# Values estimated by a neural network for materials that may not exist (not calculations)

cubic Ca<sub>6</sub>HfO<sub>8</sub> in Fm-3m, cubic, antisite Hf on the Ca sublattice | ML-r²SCAN with HSE06 band edges (remark: further charges may be stable) | transition level ε(0/1−) measured from the VBM 5.75 eV
rhombohedral BeSnO<sub>3</sub> in R-3, rhombohedral, antisite Be on the Sn sublattice | ML-r²SCAN with HSE06 band edges (remark: further charges may be stable) | transition level ε(0/1−) measured from the VBM 1.74 eV
rhombohedral BaPbF<sub>6</sub> in R-3, rhombohedral, S on the F site | ML-HSE06 (remark: further charges may be stable) | transition level ε(0/1−) measured from the VBM 4.23 eV
monoclinic MgGe<sub>7</sub>O<sub>8</sub> in Cm, monoclinic, N on the O site | ML-HSE06 (remark: further charges may be stable) | transition level ε(0/1−) measured from the VBM 0.45 eV
monoclinic As<sub>2</sub>S<sub>3</sub> in P2<sub>1</sub>/c, monoclinic, Pr on the As site | ML-HSE06 (remark: further charges may be stable; 4f levels left out) | transition level ε(0/1−) measured from the VBM 2.43 eV
AlAs in F-43m, Be on Al's site | ML-r²SCAN with HSE06 band edges (remark: further charges may be stable) | transition level ε(0/1−) measured from the VBM 0.11 eV
monoclinic YTeO<sub>4</sub>F in C2/m, monoclinic, Mo on the Te site | ML-DD-RSH-CAM (remark: further charges may be stable) | transition level ε(0/1−) measured from the VBM 6.56 eV
cubic Si in Fd-3m, cubic, substitutional Ga impurity | ML-r²SCAN with HSE06 band edges (remark: further charges may be stable) | transition level ε(0/1−) measured from the VBM 0.06 eV
tetragonal Sr<sub>4</sub>SbAsO in I4mm, tetragonal, Li on the Sr site | ML-r²SCAN+rVV10 with HSE06 band edges (remark: further charges may be stable) | transition level ε(0/1−) measured from the VBM 0.06 eV
Mg2ZnSe2Te in Cmc21, Te vacancy | ML-r²SCAN with HSE06 band edges (remark: further charges may be stable) | transition level ε(0/1−) measured from the VBM 2.73 eV
trigonal BaSrMg<sub>2</sub>O<sub>2</sub>Se<sub>2</sub> in P3m1, trigonal, vacancy on the Se sublattice | ML-r²SCAN with HSE06 band edges (remark: further charges may be stable) | transition level ε(0/1−) measured from the VBM 3.69 eV
CuAlGeSe4 in I-4, Cu vacancy | ML-DD-RSH-CAM (remark: further charges may be stable) | transition level ε(0/1−) measured from the VBM 0.17 eV
BaCu2GeS4 in P3121, N on S's site | ML-HSE06 (remark: further charges may be stable) | transition level ε(0/1−) measured from the VBM 0.66 eV
rhombohedral NaSeH in R3m, rhombohedral, vacancy on the Se sublattice | ML-DD-RSH-CAM (remark: further charges may be stable) | transition level ε(0/1−) measured from the VBM 4.44 eV
BaZn2O3 in Immm, N on O's site | ML-r²SCAN with HSE06 band edges (remark: further charges may be stable) | transition level ε(0/1−) measured from the VBM 1.30 eV
Gd2O2S in P-3m1, O vacancy | ML-HSE06 (remark: further charges may be stable) | transition level ε(0/1−) measured from the VBM 3.94 eV